Ag(001)–SrMoO4(112) (scheelite type) interface by ML-r2SCAN+rVV10 with HSE06 band edges -> φ_Bn 0.98 eV
cubic mercury (space group Fm-3m, cubic), dilute W impurity by ML-r²SCAN -> enthalpy of solution from the pure element 3.01 eV
orthorhombic Ca7Mg7Ge9MoO35 (space group P21212, orthorhombic) by an ML model of an optimally tuned hybrid -> predicted band gap 5.75 eV
amorphous Sb8Te48S44 by ML-r2SCAN+rVV10 (remark: a learned potential made the glass) -> E-modulus 17.5 GPa
orthorhombic DyCuO2(010) surface (space group P212121, orthorhombic), from the bulk band edges by ML-HSE06 (remark: 4f levels left out) -> ionization potential (IP) 5.26 eV
trigonal ZnGeSe2 (space group P3m1, trigonal) by ML-HSE06 -> predicted band gap 1.72 eV
non-crystalline Ta0.54Ti0.31Nb0.08Si0.07Ox by ML-r2SCAN with HSE06's shift (remark: a learned potential made the glass; this method failed a lab check) -> predicted E_Tauc 4.34 eV
orthorhombic Ac2ZnSe4 (space group Pnma, orthorhombic), neutral selenium-site vacancy (V(Se)), Se-rich by ML-r2SCAN+rVV10 -> ΔE_f 3.75 eV
orthorhombic Si15C17 (space group Pca21, orthorhombic), temperature: 300 by ML-r²SCAN -> κ_L (avg., isotopically pure, 300 K, r2SCAN-BTE) 221 W/m-K
melilite-type Ba2MgGe2O7, potassium on the barium site (K(Ba)), in the growth that favours it most by ML-r2SCAN with HSE06 band edges (remark: further charges may be stable) -> E_form (E_F at midgap) 0.41 eV
Ca6ScCr(BO3)6 (space group R-3) by ML-r2SCAN+U (remark: without LO-TO splitting) -> highest phonon wavenumber at q = 0 (without LO–TO splitting) 1358 1/cm
a-Sm0.8Ta0.2O1.7/1L-WSe2 interface by ML-r2SCAN with hybrid band edges (remark: a learned potential made the glass; this method failed a lab check; 4f levels left out) -> electron tunneling barrier 2.46 eV
monolayer MoSi2N4 on Tl(10-10) by ML-r2SCAN+rVV10 with HSE06 band edges (remark: this method failed a lab check) -> φ_Bn 0.08 eV
tetragonal Li2Ag(ThBr3)2 (space group I4/mmm, tetragonal) by ML-r²SCAN -> formation energy -1.45 eV atom⁻¹
non-crystalline P0.57Mg0.43Ox by ML-r2SCAN+rVV10 (remark: a learned potential made the glass) -> density ρ 2.76 g/cm^3
trigonal NaCaSb(0001) surface (space group P-3m1, trigonal) by ML-r2SCAN+rVV10 -> ionization potential (IP) 3.13 eV